ML estimates for real and hypothetical materials (not calculations).

a-HfO2-Nb2O5-ZnO (molar ratio 64.3:17:18.7) was studied in ML-r²SCAN+rVV10 (remark: a learned potential made the glass), where its gravimetric density equals 7.45 g/cm³. a-B76Nb24 was studied in ML-r2SCAN (remark: a learned potential made the glass), where its gravimetric density equals 6.08 g/cm³. a-La2O3-SiO2-Al2O3-HfO2 (molar ratio 51.6:29.5:12.3:6.6) was studied in ML-r²SCAN+rVV10 (remark: a learned potential made the glass), where its gravimetric density equals 5.50 g/cm³. Within ML-r²SCAN+rVV10, a-Si58Se24Te18 (remark: a learned potential made the glass) is found to have a gravimetric density of 3.49 g/cm³. Within ML-r²SCAN+rVV10, a-As31Sb31Se20Ge18 (remark: a learned potential made the glass) is found to have a gravimetric density of 5.32 g/cm³. amorphous Si79Al21 oxynitride with 10% N was studied in ML-r²SCAN+rVV10 (remark: a learned potential made the glass), where its gravimetric density equals 2.43 g/cm³. Within ML-r²SCAN+rVV10, a-La2O3-Y2O3-ZrO2-SrO (molar ratio 42.6:21.3:23:13.1) (remark: a learned potential made the glass) is found to have a gravimetric density of 5.70 g/cm³. a-SiO2-Na2O-B2O3 (molar ratio 66.7:22:11.3) was studied in ML-r²SCAN+rVV10 (remark: a learned potential made the glass), where its gravimetric density equals 2.27 g/cm³.